Machine-learning estimates, not calculations

surrogate r2SCAN+rVV10 run on tetragonal Mo₃B₂(100) with a cubic cobalt monosilicide (100) overlayer finished: ideal work of separation = 4.31 J m-2
surrogate r2SCAN+rVV10 run on I41/amd Sn(101) on Fm-3m ZrN(100) finished: ideal work of separation = 1.39 J m-2
surrogate r2SCAN+rVV10 run on tetragonal barium peroxide (001) with a B1 holmium nitride (100) overlayer finished: ideal work of separation = 1.08 J m-2
surrogate r2SCAN+rVV10 run on cubic TiPtGe(110) with a cubic xenon(100) overlayer finished: ideal work of separation = 0.29 J m-2
surrogate r2SCAN+rVV10 run on Pm-3m ZrRh3(100) on Fm-3m Al(100) finished: ideal work of separation = 6.19 J m-2
surrogate r2SCAN+rVV10 run on hexagonal magnesium(0001) with a tetragonal Hf₂Ge(112) overlayer finished: ideal work of separation = 2.23 J m-2
surrogate r2SCAN+rVV10 run on R32 Ni3Se2(10-11) on P63mc InN(11-20) (remark: this method failed a lab check: work of separation) finished: ideal work of separation = 1.73 J m-2
surrogate r2SCAN+rVV10 run on F-43m InSb(100) on P213 RuSi(100) finished: ideal work of separation = 1.89 J m-2
surrogate r2SCAN+rVV10 run on tetragonal tin(110) with a titanium disilicide (001) (Fddd) overlayer finished: ideal work of separation = 1.75 J m-2
surrogate r2SCAN+rVV10 run on β-Ta₂N(101̄0) with a tetragonal Y₂BiO₂(101) overlayer finished: ideal work of separation = 2.51 J m-2
surrogate r2SCAN+rVV10 run on Fm-3m Pb(100) on Pnma ZrPtGe(001) finished: ideal work of separation = 1.88 J m-2
surrogate r2SCAN+rVV10 run on rhombohedral ZnPtF₆(011̄2) with a rhombohedral Bi₂Te₂S(0001) overlayer finished: ideal work of separation = 0.32 J m-2